Surrogate-model predictions

Q: What does ML-estimated DFT (r2SCAN) give for diffusion of the C_O-Va_O complex in hafnia (HfO2) [No. 14] (monoclinic, q=-2)?
A: The migration barrier is 3.25 eV.

Q: What does estimated hybrid DFT (HSE06) give for diffusion of the In_Si-Va_Si complex in silicon carbide (SiC) [No. 216] (3C, q=-1)?
A: The migration barrier is 5.32 eV.